Estimates for ideal, clean interfaces

- Sr2TiO4 (001) grown on SrMnO3 (100): surrogate r2SCAN+rVV10 work of separation 2.97 J m-2
- B13C2 (01-15) grown on Na2PtO2 (011): surrogate r2SCAN+rVV10 (remark: this method failed a lab check: work of separation) work of separation 1.31 J m-2
- Zr (0001) grown on TiSe (10-10): surrogate r2SCAN+rVV10 work of separation 2.46 J m-2
- NiAl (110) grown on YB4 (100): surrogate r2SCAN+rVV10 work of separation 2.15 J m-2